crystal; theory; remark; electron barrier from the first layer into the second [eV]
InGaP (In content 25%)/HgZnSe (Hg content 37.5%) heterojunction (substrate: GaAs(110)); ML-HSE06 + SOC; this method failed a lab check; -0.81